Surrogate-model predictions

Q: What does ML-estimated HSE06 give for N on B's site next to interstitial Ni in h-BN in P63/mmc (remark: shallow levels aren't counted)?
A: The (+/0) donor level above the valence band is 2.06 eV.

Task: estimate the ML-predicted HSE06 result for fluorine replacing oxygen next to the chromium interstitial in α-Al2O3 in R-3c.
Answer: E_bind (energy released on pairing) for F_O⁻ + Cr_i⁻ + e⁻ -> (F_O-Cr_i)³⁻ 1.71 eV

Q: What does surrogate HSE06 give for substitutional sulfur next to the nickel interstitial in diamond (C) (remark: shallow levels aren't counted)?
A: The (0/-) acceptor level above the valence band is 4.52 eV.

Task: estimate the ML-predicted HSE06 result for zinc replacing calcium next to the chlorine interstitial in CaF2 in Fm-3m (remark: shallow levels aren't counted).
Answer: (+/0) donor level above the valence band 2.49 eV

Task: estimate the ML-predicted HSE06 result for substitutional silver next to substitutional sulfur in Si.
Answer: E_bind (energy released on pairing) for Fermi level at the conduction band minimum 2.25 eV

Task: estimate the estimated r²SCAN result for diffusion of tellurium-site selenium via tellurium vacancies in CdTe (2- charge state).
Answer: migration barrier 1.82 eV

Task: estimate the ML-HSE06 result for Ga on O's site next to Ge on Ga's site in InGaZnO4 in P2/m (an ordered alloy) (remark: shallow levels aren't counted).
Answer: (+/0) donor level above the valence band 1.97 eV

Q: What does ML-estimated HSE06 give for nitrogen replacing oxygen next to the manganese interstitial in ordered Hf0.5Zr0.5O2 in Pc (an ordered alloy) (remark: shallow levels aren't counted)?
A: The (7+/4+) transition level above the valence band is 0.92 eV.

Q: What does ML-estimated r²SCAN give for F migration by the interstitial mechanism in ZnS in F-43m (zinc-blende, charge -1)?
A: The migration barrier is 1.13 eV.

Q: What does estimated HSE06 give for aluminum replacing gallium next to a gallium-on-arsenic antisite in GaAs (remark: shallow levels aren't counted)?
A: The (0/-) acceptor level above the valence band is 0.57 eV.

Q: What does ML-HSE06 give for titanium replacing beryllium next to a vacant beryllium site in α-BeO (remark: shallow levels aren't counted)?
A: The (+/0) donor level above the valence band is 1.25 eV.

Task: estimate the ML-predicted HSE06 result for Nb on Si's site next to interstitial Li in Si2N2O in Cmc21.
Answer: E_bind (energy released on pairing) for neutral pair from neutral constituents 2.82 eV

Task: estimate the ML-estimated HSE06 result for beryllium replacing indium next to the fluorine interstitial in InP.
Answer: E_bind (energy released on pairing) for Be_In⁻ + F_i⁰ -> (Be_In-F_i)⁻ 0.41 eV

Q: What does surrogate r²SCAN give for diffusion of niobium-site vanadium via niobium vacancies in Nb?
A: The migration barrier is 1.05 eV.

Task: estimate the estimated HSE06 result for iron replacing aluminum next to lanthanum replacing aluminum in AlN.
Answer: E_bind (energy released on pairing) for Fermi level at the valence band maximum 0.05 eV

Task: estimate the estimated HSE06 result for Al on Hf's site next to Li on Hf's site in monoclinic HfO2 in P21/c.
Answer: E_bind (energy released on pairing) for Al_Hf⁻ + Li_Hf⁻ -> (Al_Hf-Li_Hf)²⁻ 0.87 eV

Task: estimate the ML-HSE06 result for a vacant zirconium site next to the fluorine interstitial in baddeleyite (ZrO2) (remark: shallow levels aren't counted).
Answer: (-/3-) transition level below the conduction band 3.09 eV

Task: estimate the estimated r²SCAN result for tantalum hopping between interstitial positions in 4H-SiC (1+ charge state).
Answer: migration barrier 2.34 eV

Task: estimate the estimated HSE06 result for Ge on Si's site next to interstitial Cu in alpha-quartz SiO2 in P3221.
Answer: E_bind (energy released on pairing) for Ge_Si⁰ + Cu_i⁺ -> (Ge_Si-Cu_i)⁺ 0.1 eV

Q: What does ML-predicted HSE06 give for iodine replacing oxygen next to zinc replacing zirconium in ZrSiO4 in I41/amd?
A: The E_bind (energy released on pairing) for I_O⁺ + Zn_Zr²⁻ -> (I_O-Zn_Zr)⁻ is 1.86 eV.

Q: What does surrogate HSE06 give for tungsten hopping between interstitial positions in α-quartz GeO2 (1+ charge state)?
A: The migration barrier is 1.21 eV.

Task: estimate the ML-estimated HSE06 result for Ge on Si's site next to Li on Si's site in β-Si3N4 in P63/m.
Answer: E_bind (energy released on pairing) for Fermi level at the conduction band minimum -2.01 eV

Q: What does surrogate HSE06 give for silver hopping between interstitial positions in ordered zincblende Si0.5Ge0.5 (neutral charge state)?
A: The migration barrier is 0.5 eV.

Q: What does ML-HSE06 give for Y on Mg's site next to Zr on Mg's site in MgO in Fm-3m?
A: The E_bind (energy released on pairing) for Y_Mg⁺ + Zr_Mg⁰ -> (Y_Mg-Zr_Mg)⁺ is 0.35 eV.

Task: estimate the surrogate HSE06 result for Ga on In's site next to interstitial Ni in bixbyite In2O3 in Ia-3 (remark: shallow levels aren't counted).
Answer: (+/0) donor level above the valence band 2.46 eV

Task: estimate the ML-predicted HSE06 result for barium replacing gallium next to the chlorine interstitial in β-Ga2O3 in C2/m (remark: shallow levels aren't counted).
Answer: (2+/+) double donor level below the conduction band 3.53 eV

Q: What does surrogate HSE06 give for calcium replacing molybdenum next to magnesium replacing molybdenum in molybdenite (MoS2) in P63/mmc (remark: shallow levels aren't counted)?
A: The (2-/3-) triple acceptor level above the valence band is 1.16 eV.

Task: estimate the ML-estimated HSE06 result for molybdenum hopping between interstitial positions in rutile SnO2 (4+ charge state).
Answer: migration barrier 1.44 eV

Task: estimate the estimated HSE06 result for cadmium replacing tungsten next to tin replacing tungsten in tungstenite (WS2) in P63/mmc.
Answer: E_bind (energy released on pairing) for Cd_W⁰ + Sn_W⁰ -> (Cd_W-Sn_W)⁰ 0.37 eV

Q: What does surrogate r²SCAN give for Co migration by the interstitial mechanism in LiTaO3 in R3c (rhombohedral, charge +2)?
A: The migration barrier is 1.88 eV.

Q: What does ML-HSE06 give for scandium replacing gallium next to yttrium replacing gallium in GaN?
A: The E_bind (energy released on pairing) for neutral pair from neutral constituents is 0 eV.

Q: What does ML-estimated r²SCAN give for diffusion of silver-site tin via silver vacancies in Ag?
A: The migration barrier is 0.63 eV.